Estimates, from a fitted model

Columns: ML-estimated Young's modulus [GPa]; ML-estimated volume per atom [Å³]; ML-estimated energy of formation [eV per atom]; ML-estimated thermal conductivity κ [W m⁻¹ K⁻¹]
CoSbSO, 85 16.8 -0.82 4.1
LaAs5O14, 88 13.5 -1.79 2.9
Nb0.87Ti0.13FeSb (F-43m), 216 17.3 -0.35 9
monoclinic I2O7 (#15), 57 14.4 -0.15 5.6
AsO, 27.1 17.4 -1.04 3.7
Sr3Fe(CN)3, 69 17.5 -0.63 2.5
Zr0.8Al0.2C, 357 12.7 -0.89 22
hexagonal Os0.99Ru0.01 (#194), 666 14.0 -0.04 100
AlNi2B2, 254 9.3 -0.37 34
La2Ge2N3, 143 17.0 -1.03 5.4
LiC3H12N2, 21.1 8.0 -0.25 2.2
cubic Ta0.12V0.88C (#225), 466 9.5 -0.57 26
YbTb4, 38.7 35 -0.02 4.2
Zr0.43Ti1.57O4, 216 10.7 -3.37 3.1
Co2MoC4, 337 9.0 0.07 25
Sc0.72W0.28Fe2, 190 13.8 -0.17 14
Ag2Se0.08S0.92, 27.5 19.3 -0.12 0.28
CrPPd, 145 13.9 -0.50 4.3
Cu2GeSeS2, 77 19.6 -0.36 1.5
In4Ti4HfN, 165 17.8 -0.63 4.6
Lu2Gd2Tm2Si6O21, 170 12.7 -3.56 3.4
AsGaTb, 109 22 -1.04 9
cubic Ti0.95Nb0.05C (#225), 462 10.6 -0.97 39
Ti0.59Nb0.41C, 500 10.7 -0.90 38